Learned estimates of DFT results for known or invented materials.

ML-r2SCAN+rVV10 with HSE06 band edges run on monolayer SnSe₂/Sb(01-12) (remark: this method failed a lab check) finished: electron barrier = 0.13 eV
ML-r2SCAN+rVV10 with HSE06 band edges run on monolayer HfS₂/Sn(100) (remark: this method failed a lab check) finished: electron barrier = 0.28 eV
ML-r2SCAN+rVV10 with HSE06 band edges run on monolayer PtTe₂/IrO₂(110) (remark: this method failed a lab check) finished: electron barrier = 0.81 eV
ML-r2SCAN+rVV10 with HSE06 band edges run on monolayer WS₂/PdBi₂ (remark: this method failed a lab check) finished: electron barrier = 0.34 eV
ML-r2SCAN+rVV10 with HSE06 band edges run on monolayer PtSe₂/Nb₂CS₂ (remark: this method failed a lab check) finished: electron barrier = 1.39 eV
ML-r2SCAN+rVV10 with HSE06 band edges run on monolayer phosphorene/Pt₃Sn(111) (remark: this method failed a lab check) finished: electron barrier = 0.44 eV
ML-r2SCAN+rVV10 with HSE06 band edges run on monolayer PtTe₂/Y(10-10) (remark: this method failed a lab check) finished: electron barrier = 1.18 eV
ML-r2SCAN+rVV10 with HSE06 band edges run on monolayer HfSe₂/IrTe₂ (remark: this method failed a lab check) finished: electron barrier = 0.30 eV
ML-r2SCAN+rVV10 with HSE06 band edges run on monolayer MoTe2 on NiTe2 (remark: this method failed a lab check) finished: electron barrier = 0.74 eV
ML-r2SCAN+rVV10 with HSE06 band edges run on monolayer HfS₂/Pb(111) (remark: this method failed a lab check) finished: electron barrier = 0.25 eV
ML-r2SCAN+rVV10 with HSE06 band edges run on monolayer WSi₂N₄/Td-WTe₂ (remark: this method failed a lab check) finished: electron barrier = 1.58 eV
ML-r2SCAN+rVV10 with HSE06 band edges run on monolayer SnS₂/Y(0001) (remark: this method failed a lab check) finished: electron barrier = 0.74 eV